All results below come from a machine-learned surrogate that estimates what the named method would give; none is a calculation or measurement. Some random noise has been added.

Here the segregation energy (final minus initial energy as the dopant leaves the semiconductor interior for the best interface site) for an interface between YAu and Si(110) containing substitutional N on the Si site (remark: an idealized interface) is given by ML-estimated r2SCAN as -3.8 eV.
The ML-estimated HSE06 pair stabilization energy (energy saved by combining two neutral defects into a neutral complex) for the P_Ge substitutional defect and the Bi_Si substitutional defect in adjacent positions in the SiGe, ordered as zinc blende (the real alloy is random) lattice is 0.6 eV.
The ML-estimated HSE06 number for the pair binding energy (energy of the isolated neutral defects minus that of the neutral pair) of the Nb_Ga substitutional defect next to Nb at a site normally held by Ga in β-Ga2O3 is -0.4 eV.
For the sequential binding energy (energy with which the preformed neutral cluster holds one further neutral interstitial) for an extra Ti atom between lattice sites attached to a single AsV defect in germanium, the ML-estimated HSE06 value is 3.14 eV.
When Cu(111) on LiF(110) (rock salt structure) with Si at a coverage of 3/4 ML between them (remark: this method failed a lab check: a work of adhesion's change between two substrates) is treated with ML-estimated r2SCAN+rVV10, the impurity-modified work of separation is about 0.5 J/m².
The ML-estimated r2SCAN+rVV10 result for the relaxed separation work (lower of the values for leaving the impurity on the film or on the substrate) of the Sn(100)-on-wolframite-type ZnWO4(010) interface carrying Cl at an areal density of 9.9 nm^-2 (remark: this method failed a lab check: a work of adhesion's change between two substrates) is 0.4 J/m².
Property: separation energy per unit area (after relaxation, impurity kept on the side that minimizes the energy); system: the Cr(110)-on-KCl(110) (rock salt structure) interface carrying 10.0 atoms/nm² of C (remark: this method failed a lab check: a work of adhesion's change between two substrates); ML-estimated r2SCAN+rVV10 value: 0.6 J/m2.
Going by ML-estimated r2SCAN, the segregation energy per atom (most stable interface position minus a position inside the semiconductor) for interstitial Nb at an interface site in the La5Si3 (relaxed from COD 1531377)/Ge(001) stack (remark: an idealized interface) should be about -2.3 eV.
In this work, the binding energy for the S-on-O substitution adjacent to a single Nb atom replacing Mg in rock-salt MgO (remark: all defects neutral) at the ML-estimated HSE06 level is 0.39 eV.
The ML-estimated r2SCAN+rVV10 result for the relaxed adhesion energy (work per area to split the interface, minimized over which surface keeps the impurity) of Nb(110) on corundum-type Al2O3(11-20) with 8.4 atoms/nm² of O between them (remark: this method failed a lab check: a work of adhesion's change between two substrates) is 2.3 J/m².
We report the ML-estimated HSE06 neutral binding energy (referenced to the two isolated neutral defects, positive if pairing is favoured) for germanium containing substitutional Mg and Zr occupying one Ge site as nearest neighbours as 1.8 eV.
When TaSi2(10-11) (C40 structure) coated with Ce(001), with B at 10.8 atoms per nm² at the boundary (remark: this method has passed no lab check, and failed one on pairs that react) is treated with ML-estimated r2SCAN+rVV10, the film-substrate work of separation (including relaxation, with the impurity remaining on the surface where it is more stable) is 3.0 J/m².
With ML-estimated HSE06, the neutral complex binding energy for an empty Zn lattice site next to the C-on-Te substitution in ZnTe is about 0.0 eV.
